compound; symmetry; system; theory; remark; result
titanium ruthenium oxide (Ti₂RuO₆); P3̄1m, no. 162; (0001)-oriented surface; ML-r²SCAN; -; ionization energy 6.49 eV
Al₅Se₂S₃; P1̄, no. 2; -; ML-r2SCAN and r2SCAN+rVV10; -; electronic permittivity 5.58
Ta₆Si₂Sb₂As₂Os₃W₃; Cmmm, no. 65; -; ML-r2SCAN+rVV10; -; shear modulus 85 GPa
BeO(101̄0) (P6₃mc) with a Pt(111) (Fm3̄m) overlayer; -; -; ML-r2SCAN+rVV10; this method failed a lab check; work of separation 1.03 J/m²
Hg₂SbCl₂; C2/m, no. 12; -; ML-r2SCAN+rVV10; -; mean electron effective mass 0.31 m_e
62B₂O₃–33In₂O₃–5Bi₂O₃ glass (mol%); -; -; ML-r2SCAN+rVV10; a learned potential made the glass; Young's modulus 69 GPa
intermetallic NbFePt₄ (101̄); C2/m, no. 12; -; ML-r²SCAN; -; surface energy 2.12 J/m2
film of SrS₂(112) (I4/mcm) on Nb₂O₅(100) (C2/c); -; -; ML-r2SCAN+rVV10 with HSE06 band edges; -; valence offset (film less substrate) 3.55 eV
WSi₂ on a CdS(0001̄) substrate; -; -; ML-r²SCAN; -; interface energy 1.79 J/m²
amorphous Hf0.6Sc0.4O1.54P0.17 on GaN; -; -; ML-r2SCAN with hybrid band edges; "a learned potential made the glass; this method failed a lab check"; electron barrier 1.85 eV
intermetallic Ga₆Cu₃Ir₂Pt₄; R3m, no. 160; -; ML-LDA; -; predicted band gap 0.00 eV
NdTe(100) (Fm3̄m) contact on CdS(112̄0) (P6₃mc); -; -; ML-r2SCAN+rVV10 with HSE06 band edges; "this method failed a lab check; 4f levels left out"; electron barrier -0.12 eV
Sb₁₂Te₈₈ glass; -; -; ML-r2SCAN with HSE06's shift; "a learned potential made the glass; this method failed a lab check"; predicted Tauc gap 0.46 eV
Zr2TiSe6; C2/m; interstitial Zr; ML-HSE06; further charges may be stable; transition level above valence band (+1/0) 0.71 eV
β-(Al₀.₇₅In₀.₂₅)₂O₃/β-Al₀.₂₅In₀.₅Ga₁.₂₅O₃ heterostructure, coherently strained to (2̄01)-oriented β-Al₀.₅Ga₁.₅O₃; -; -; an ML model of a dielectric-dependent hybrid+SOC; this method failed a lab check; hole barrier from the first layer into the second -0.43 eV
52.2GeO₂–39.1TeO₂–8.7Al₂O₃ glass (mol%); -; -; ML-r2SCAN+rVV10; a learned potential made the glass; density 4.49 g/cm³